Estimated by a model fitted to DFT

ML-HSE06 gives the (Fe<sub>Si</sub>–S<sub>Ge</sub>) defect complex in zincblende Si<sub>0.5</sub>Ge<sub>0.5</sub> (atomically ordered alloy) a binding energy (positive if they attract) (Fermi level at the valence band's top) of 0.52 eV. ML-estimated HSE06 predicts that Sc on La's site next to interstitial Cu in rhombohedral LaAlO3 in R-3c has a binding energy (positive if they attract) (Fermi level at the conduction band's bottom) of 0.7 eV. ML-predicted HSE06 predicts that the (Ca<sub>In</sub>–F<sub>i</sub>) defect complex in c-In<sub>2</sub>O<sub>3</sub> has a binding energy (positive if they attract) (Ca_In(-1) + F_i(0) → Ca_In–F_i(-1)) of 0.55 eV. estimated HSE06 predicts that the Cl interstitial next to the vanadium interstitial in m-ZrO<sub>2</sub> has a binding energy (positive if they attract) (Fermi level at mid-gap) of 0.52 eV. ML-estimated HSE06 gives Be on Ga's site next to Sr on Ga's site in zinc-blende GaSb in F-43m a binding energy (positive if they attract) (Be_Ga(-1) + Sr_Ga(-1) + h⁺ → Be_Ga–Sr_Ga(-1)) of 0.17 eV. estimated HSE06 gives the (Be<sub>Mg</sub>–Zr<sub>Mg</sub>) defect complex in B1 MgO a binding energy (positive if they attract) (Be_Mg(0) + Zr_Mg(+2) → Be_Mg–Zr_Mg(+2)) of 0.43 eV. ML-estimated HSE06 predicts that the (V<sub>Hf</sub>–Na<sub>i</sub>) defect complex in monoclinic HfO<sub>2</sub> in P2<sub>1</sub>/c, no. 14 has a binding energy (positive if they attract) (between neutral defects) of 5.92 eV. ML-predicted HSE06 predicts that Mo on La's site next to interstitial La in hexagonal La2O3 in P-3m1 has a binding energy (positive if they attract) (Mo_La(0) + La_i(+1) → Mo_La–La_i(+1)) of 1.96 eV. surrogate HSE06 gives the (Al<sub>i</sub>–F<sub>i</sub>) defect complex in α-Al<sub>2</sub>O<sub>3</sub> in R-3c, no. 167 a binding energy (positive if they attract) (Al_i(+3) + F_i(0) → Al_i–F_i(+3)) of 0.48 eV. estimated HSE06 predicts that Mn on W's site next to a vacancy of W in 2H-WSe2 in P63/mmc has a binding energy (positive if they attract) (Fermi level at mid-gap) of 0.83 eV. surrogate HSE06 predicts that the (Bi<sub>Ge</sub>–Te<sub>Ge</sub>) defect complex in Ge-I has a binding energy (positive if they attract) (Bi_Ge(+1) + Te_Ge(+2) + 2 e⁻ → Bi_Ge–Te_Ge(+1)) of 0.33 eV. surrogate HSE06 gives the (Ba<sub>Cu</sub>–Mo<sub>Cu</sub>) defect complex in cubic Cu<sub>2</sub>O in Pn-3m, no. 224 a binding energy (positive if they attract) (Ba_Cu(+1) + Mo_Cu(+1) → Ba_Cu–Mo_Cu(+2)) of -0.34 eV. surrogate HSE06 predicts that the (V<sub>Sn</sub>–Co<sub>i</sub>) defect complex in α-SnO has a binding energy (positive if they attract) (Fermi level at the valence band's top) of 2.29 eV. ML-predicted HSE06 predicts that In on C's site next to Zn on C's site in 4H-SiC in P63mc has a binding energy (positive if they attract) (Fermi level at mid-gap) of 1.02 eV. ML-HSE06 gives Al on Si's site next to In on Si's site in Si2N2O in Cmc21 a binding energy (positive if they attract) (Fermi level at mid-gap) of -0.84 eV. ML-predicted HSE06 gives the (Zn<sub>Ce</sub>–K<sub>i</sub>) defect complex in ceria (CeO<sub>2</sub>) a binding energy (positive if they attract) (Zn_Ce(+1) + K_i(+1) → Zn_Ce–K_i(+2)) of 0.69 eV. ML-predicted HSE06 gives the (Cu<sub>Ga</sub>–Mg<sub>Ga</sub>) defect complex in zincblende GaAs in F-43m, no. 216 a binding energy (positive if they attract) (Cu_Ga(-2) + Mg_Ga(-1) → Cu_Ga–Mg_Ga(-3)) of -0.55 eV. ML-estimated HSE06 predicts that the (C<sub>Zn</sub>–Ta<sub>Zn</sub>) defect complex in wurtzite ZnO has a binding energy (positive if they attract) (C_Zn(+1) + Ta_Zn(+1) → C_Zn–Ta_Zn(+2)) of 0.81 eV. ML-predicted HSE06 predicts that the (C<sub>O</sub>–V<sub>O</sub>) defect complex in antiferrodistortive TiSrO<sub>3</sub> has a binding energy (positive if they attract) (C_O(+4) + v_O(+2) → C_O–v_O(+6)) of 0.05 eV. surrogate HSE06 predicts that the (Ag<sub>W</sub>–V<sub>W</sub>) defect complex in 2H-WS<sub>2</sub> in P6<sub>3</sub>/mmc, no. 194 has a binding energy (positive if they attract) (Ag_W(-1) + v_W(-2) → Ag_W–v_W(-3)) of 0.89 eV. ML-HSE06 predicts that the (Fe<sub>Si</sub>–H<sub>i</sub>) defect complex in beta-Si<sub>3</sub>N<sub>4</sub> in P6<sub>3</sub>/m, no. 176 has a binding energy (positive if they attract) (Fe_Si(-2) + H_i(-1) → Fe_Si–H_i(-3)) of -0.56 eV. ML-HSE06 gives Ge on Sc's site next to S on O's site in cubic Sc2O3 in Ia-3 a binding energy (positive if they attract) (Fermi level at mid-gap) of 1.17 eV. ML-estimated HSE06 gives Si on the Ga site next to the vanadium interstitial in beta-Ga<sub>2</sub>O<sub>3</sub> in C2/m, no. 12 a binding energy (positive if they attract) (Si_Ga(+1) + vanadium_i(+1) → Si_Ga–vanadium_i(+2)) of -0.38 eV. estimated HSE06 predicts that the (Re<sub>Mo</sub>–Ta<sub>Mo</sub>) defect complex in 2H-MoS<sub>2</sub> has a binding energy (positive if they attract) (between neutral defects) of 1.37 eV.